Estimates for ideal, clean interfaces

{"compound": "orthorhombic Cu₃Ge (100)/tetragonal Li₂CN₂ (101) interface", "method": "surrogate r2SCAN+rVV10", "remark": "this method failed a lab check: work of separation", "W_sep [J/m²]": 0.45}
{"compound": "3C-Ag (111)/orthorhombic YGe₃ (021) interface", "method": "surrogate r2SCAN+rVV10", "W_sep [J/m²]": 1.71}
{"compound": "full-Heusler Co₂FeGa (100)/hexagonal MoN (10-10) interface", "method": "surrogate r2SCAN+rVV10", "W_sep [J/m²]": 4.04}
{"compound": "trigonal TiSe₂ (0001)/cubic CoSi (100) interface", "method": "surrogate r2SCAN+rVV10", "W_sep [J/m²]": 1.08}
{"compound": "orthorhombic Ag₂GeO₃ (001)/trigonal SiO₂ (10-11) interface", "method": "surrogate r2SCAN+rVV10", "W_sep [J/m²]": 2.74}
{"compound": "Al₃Sc (111)–NiSi₂ (110) (fluorite type) interface", "method": "surrogate r2SCAN+rVV10", "remark": "this method has passed no lab check, and failed one on pairs that react", "W_sep [J/m²]": 2.38}
{"compound": "cubic FeNi₃ (111)/FeB-type TiB (001) interface", "method": "surrogate r2SCAN+rVV10", "W_sep [J/m²]": 4.41}
{"compound": "hexagonal TiSe (10-10)/CaCu5-type ThIr₅ (10-10) interface", "method": "surrogate r2SCAN+rVV10", "W_sep [J/m²]": 3.01}